Machine-learning estimates, not calculations

| formula | system | theory | result |
|---|---|---|---|
| SiC | mobile interstitial Ca in charge state +2, 3C | ML-r2SCAN | migration barrier 2.18 eV |
| monoclinic HfO2 | Y-on-Hf substitution and a single As atom replacing O on neighbouring sites | estimated HSE06 | binding energy (positive if they attract) (As_O(+1) + Y_Hf(-1) → As_O–Y_Hf(0)) 0.47 eV |
| α-Al2O3 | 1NN complex of the B_Al substitutional defect with F substituting for O | surrogate HSE06 | binding energy associated with B_Al(+1) + F_O(+1) → B_Al–F_O(+2) 0.22 eV |